At the ML-r²SCAN level, Ti₃RhIr₂ (space group P4/mmm, #123) shows a lateral contraction ratio ν of 0.34.
According to ML-r²SCAN, GdMo₂ (space group Im3̄, #204) has a lateral contraction ratio ν of 0.37.
According to ML-r²SCAN, Ag₉Ge₂O₈(NO₃) (space group I4/mmm, #139) has a lateral contraction ratio ν of 0.40.
According to ML-r²SCAN+rVV10, Ra2Ag2CeSe5 (space group C2/m) has a lateral contraction ratio ν of 0.29.
At the ML-r²SCAN level, UNiGa (space group P4/nmm) shows a lateral contraction ratio ν of 0.33.
According to ML-r²SCAN+rVV10, Hf₂Tl₂N (space group P3̄m1, #164) has a lateral contraction ratio ν of 0.32.
According to ML-r²SCAN, SrLaSi₂ (space group Amm2, #38) has a lateral contraction ratio ν of 0.21.
According to ML-r²SCAN, BaCr₂S₃ (space group Cmcm, #63) has a lateral contraction ratio ν of 0.31.
At the ML-r²SCAN+U level, In₂Ni₂F₇ (space group Fd3̄m, #227) shows a lateral contraction ratio ν of 0.35.
At the ML-r²SCAN level, ZrIn₇B₄S₄ (space group Cmcm, #63) shows a lateral contraction ratio ν of 0.29.
At the ML-r²SCAN level, ZrSrZnIn (space group F4̄3m, #216) shows a lateral contraction ratio ν of 0.28.
According to ML-r²SCAN+rVV10, LiTlCuH₇C₃O₉ (space group P1̄, #2) has a lateral contraction ratio ν of 0.32.